Learned estimates of DFT results for possibly hypothetical materials (not calculations):

ML-r²SCAN with HSE06's shift run on amorphous Ge₂₇Se₇₃ (at.%) (remark: a learned potential made the glass; this method failed a lab check) finished: predicted optical band gap (Tauc) = 1.7 eV
ML-r²SCAN with HSE06's shift run on amorphous Ge48Y25Al18B9 oxynitride with 49% N (remark: a learned potential made the glass; this method failed a lab check) finished: predicted optical band gap (Tauc) = 3.7 eV
ML-r²SCAN with HSE06's shift run on amorphous (ZrO₂)₀.₉₅₃(Al₂O₃)₀.₀₄₇ (remark: a learned potential made the glass; this method failed a lab check) finished: predicted optical band gap (Tauc) = 5.1 eV
ML-r²SCAN with HSE06's shift run on amorphous Sc52Zr48 oxynitride with 60% N (remark: a learned potential made the glass; this method failed a lab check) finished: predicted optical band gap (Tauc) = 3.0 eV
ML-r²SCAN with HSE06's shift run on amorphous Ga₈Si₄₇Sb₂₃S₂₂ (at.%) (remark: a learned potential made the glass; this method failed a lab check) finished: predicted optical band gap (Tauc) = 0.9 eV
ML-r²SCAN with HSE06's shift run on amorphous Si48Al45Co7 oxynitride with 50% N (remark: a learned potential made the glass; this method failed a lab check) finished: predicted optical band gap (Tauc) = 4.2 eV
ML-r²SCAN with HSE06's shift run on amorphous Sb₄₅Te₄₈Se₇ (at.%) (remark: a learned potential made the glass; this method failed a lab check) finished: predicted optical band gap (Tauc) = 0.6 eV
ML-r²SCAN with HSE06's shift run on amorphous (ZrO₂)₀.₄₉₂(SrO)₀.₂₁₉(HfO₂)₀.₁₉₇(Al₂O₃)₀.₀₉₃ (remark: a learned potential made the glass; this method failed a lab check) finished: predicted optical band gap (Tauc) = 5.4 eV